Learned estimates of DFT results for real and hypothetical materials (not first-principles results).

With ML-DFT-r2SCAN, we obtain for H₂MnN (P6/mmm) a predicted energy band gap of 0.00 eV. With ML-DFT-r2SCAN, we obtain for a dilute Sn solute in fcc copper an enthalpy of solution from the pure element of 0.53 eV. With ML-DFT-r2SCAN, we obtain for the (010) surface of Mg2ZnAs2 (Pmma) a γ_surf of 0.65 J/m^2. Calculations on amorphous Sn39Bi33In28 oxide with ML-DFT-r2SCAN (remark: a learned potential made the glass) yield an εs of 19.1. Calculations on BaSr3F8 (Pm-3m) with ML-DFT-r2SCAN yield a mh* of 3.8 mₑ. With ML-DFT-HSE06, we obtain for Mn₂Ga₂SiSn₃O₁₀ (P-42m) a predicted energy band gap of 2.73 eV. With ML-r2SCAN with hybrid band edges, we obtain for amorphous Al0.5Mg0.5O0.76N0.33 on 4H-SiC (remark: a learned potential made the glass; this method failed a lab check) a conduction band discontinuity (Al₀.₅Mg₀.₅O₀.₇₆N₀.₃₃ minus 4H-SiC) of 0.02 eV. With ML-DFT-r2SCAN, we obtain for Zn₄Pt₂Hf (I4/mmm) an ωp of 4.68 eV. Calculations on sodium potassium fluorosilicate (KNaSiF₆) (Pna2₁) (temp. 300 K) with ML-DFT-r2SCAN yield a phonon thermal conductivity of the isotopically pure crystal of 1.09 W/(m·K). With ML-RPBE, we obtain for a (101) slab of Ga₂ZnIr (P4₂/mnm) a nitrogen adsorption energy calculated with the RPBE functional of 0.64 eV. Calculations on 1L-PbI₂ in contact with Fe(110) with ML-r2SCAN+rVV10 with HSE06 band edges (remark: this method failed a lab check) yield an n-SBH of 0.66 eV. Calculations on ferric fluoride (FeF₃) (R-3c) with ML-DFT-HSE06 yield an ion-clamped dielectric constant of 2.56.